A fitted model's guesses for real and hypothetical materials (not calculations)

When β-AlGaO<sub>3</sub>/β-(Al<sub>0.75</sub>Ga<sub>0.25</sub>)<sub>2</sub>O<sub>3</sub>, pseudomorphic on β-Al<sub>1.5</sub>In<sub>0.25</sub>Ga<sub>0.25</sub>O<sub>3</sub>(001) is calculated with an ML model of a dielectric-dependent hybrid + spin-orbit coupling (remark: this method failed a lab check), the hole barrier from the first layer into the second is 0.17 eV.
We ran an ML model of a dielectric-dependent hybrid + spin-orbit coupling on β-Al<sub>0.75</sub>In<sub>0.5</sub>Ga<sub>0.75</sub>O<sub>3</sub>/β-(Al<sub>0.25</sub>Ga<sub>0.75</sub>)<sub>2</sub>O<sub>3</sub>, pseudomorphic on β-Al<sub>1.25</sub>In<sub>0.25</sub>Ga<sub>0.5</sub>O<sub>3</sub>(001) (remark: this method failed a lab check) and found that its hole barrier from the first layer into the second is 0.15 eV.
When PbSnO3/CaSnO3 on PrScO3(001) is calculated with an ML model of a dielectric-dependent hybrid + spin-orbit coupling (remark: this method failed a lab check), the hole barrier from the first layer into the second is 1.24 eV.
We ran an ML model of a dielectric-dependent hybrid + spin-orbit coupling on KNbO<sub>3</sub>/BiInO<sub>3</sub>, pseudomorphic on PrScO<sub>3</sub>(001) (remark: this method failed a lab check) and found that its hole barrier from the first layer into the second is -0.55 eV.
We ran an ML model of a dielectric-dependent hybrid + spin-orbit coupling on β-(Al<sub>0.75</sub>In<sub>0.25</sub>)<sub>2</sub>O<sub>3</sub>/β-Ga<sub>2</sub>O<sub>3</sub>, pseudomorphic on β-Al<sub>1.5</sub>In<sub>0.5</sub>O<sub>3</sub>(−201) (remark: this method failed a lab check) and found that its hole barrier from the first layer into the second is -0.07 eV.
When β-(In<sub>0.125</sub>Ga<sub>0.875</sub>)<sub>2</sub>O<sub>3</sub>/β-AlIn<sub>0.25</sub>Ga<sub>0.75</sub>O<sub>3</sub>, pseudomorphic on β-Ga<sub>2</sub>O<sub>3</sub>(010) is calculated with an ML model of a dielectric-dependent hybrid + spin-orbit coupling (remark: this method failed a lab check), the hole barrier from the first layer into the second is 0.04 eV.
We ran an ML model of a dielectric-dependent hybrid + spin-orbit coupling on NaSbO<sub>3</sub>/SrGeO<sub>3</sub>, pseudomorphic on LaAl<sub>0.75</sub>Lu<sub>0.25</sub>O<sub>3</sub>(001) (remark: this method failed a lab check) and found that its hole barrier from the first layer into the second is -0.94 eV.
We ran an ML model of a dielectric-dependent hybrid + spin-orbit coupling on PbSnO<sub>3</sub>/BaTiO<sub>3</sub>, pseudomorphic on PrScO<sub>3</sub>(001) (remark: this method failed a lab check) and found that its hole barrier from the first layer into the second is 0.25 eV.